formula	space group	functional	predicted electronic band gap [eV]
Cs16Ag7Na8RhBr48	Fm-3m	ML-HSEsol	0.69
K₄CuAgAs₂	C2/m	ML-HSE	1.83
BaCa₂O₃	P6₃/mmc	ML-DD-r²SCANH with spin-orbit coupling	5.18
Tl₄Ag₂VSbTe₈	C2	ML-GW (G₀W₀@r²SCAN)	0.88
InAl2SnS6	C2/c	ML-HSE	0.10
calcium plumbate (Ca₂PbO₄)	Pbam	an ML model of an optimally tuned hybrid with spin-orbit coupling	3.40
MgBeSn2As4	I-42m	ML-HSE	0.94
RhNi4Ba	C2/m	ML-HSE	0.00
H₁₀C₁₄BrN₈Cl	P1̄	ML-HSE	3.70
La₁₅Sc₅Te₂₁Se₇	R3̄m	ML-HSE	0.00
Li₂PbCaO₄	Pmn2₁	ML-DD-RSH-CAM with spin-orbit coupling	4.57
BaCo(SeO4)2	R-3	ML-GW (G₀W₀@r²SCAN)	4.17